Within ML-r2SCAN+rVV10, ZrO(C2O4) in Cm is found to have a predicted E_g of 2.95 eV. Within ML-r2SCAN with hybrid band edges, amorphous Ta₀.₉Al₀.₁O₂.₄ on top of Si₃Ge (remark: a learned potential made the glass; this method failed a lab check) is found to have a CBO (barrier for electrons) of 0.82 eV. Within ML-r²SCAN, a (101̄0)-oriented surface of GeLiS₇Y₃ in P6₃ is found to have a VBM depth below vacuum of 5.73 eV. the SrTiO₃–Sr₀.₅Ca₀.₅Sn₀.₅Ti₀.₅O₃ heterointerface, pseudomorphic on GdScO₃(001) was studied in an ML model of a dielectric-dependent hybrid+SOC (remark: this method failed a lab check), where its electron barrier from the first layer into the second layer equals 1.06 eV. Br₂InTl in P4/mmm was studied in ML-HSE06 with spin-orbit coupling where it matters, averaged at 300 K, where its average hole effective mass (HSE06) equals 0.253 m_e. non-crystalline Si₀.₆₅Mg₀.₃₅OxNy (N/(N+O) = 0.41) was studied in ML-r2SCAN with HSE06's shift (remark: a learned potential made the glass; this method failed a lab check), where its predicted Tauc bandgap E_g equals 5.12 eV. Within ML-r²SCAN, a dilute Mo solute in Ba in P63/mmc is found to have a solution energy relative to the elemental solute of 1.94 eV. Within ML-r2SCAN+D3, non-crystalline As₁₆S₃₂Si₈Te₄₄ (remark: a learned potential made the glass) is found to have a predicted gap without tail states of 1.28 eV.